ML estimates (not calculations).

When orthorhombic Ag3SbSe4 (No. 31) is calculated with ML-r2SCAN meta-GGA, the electronic permittivity is 10.6.
When RbPF6 (Pmc21) is calculated with ML-HSE06 hybrid DFT, the electronic permittivity is 1.86.
When orthorhombic Be7Li2Mg7N10 (No. 52) is calculated with ML-r2SCAN meta-GGA, the electronic permittivity is 4.43.
We ran ML-r2SCAN meta-GGA on rhombohedral LaMo6O18Sr6Y (No. 148) and found that its electronic permittivity by r2SCAN is 5.43.
When orthorhombic AsInS3 (No. 19) is calculated with ML-r2SCAN meta-GGA, the electronic permittivity by r2SCAN is 6.86.
When monoclinic Na2NpRh2S6 (No. 12) is calculated with ML-r²SCAN and r²SCAN+rVV10, the electronic permittivity is 7.82.
When FrK2CoO2 (R32) is calculated with ML-r²SCANh, the electronic permittivity is 3.38.
When tetragonal BiLuO4 (No. 88) is calculated with ML-r2SCAN meta-GGA, the electronic permittivity is 5.88.
We ran ML-r2SCAN meta-GGA on orthorhombic silver orthovanadate (Ag3VO4) (No. 19) and found that its electronic permittivity by r2SCAN is 5.55.
We ran ML-r2SCAN meta-GGA on cubic gallium fluoride (GaF3) (No. 221) and found that its electronic permittivity by r2SCAN is 2.10.
When monoclinic chromium(III) chloride is calculated with ML-r²SCAN+U+rVV10 and HSE06, the electronic permittivity is 3.66.
When monoclinic Ca8InO20Rh4Sc3 (No. 15) is calculated with ML-r2SCAN meta-GGA, the electronic permittivity is 4.84.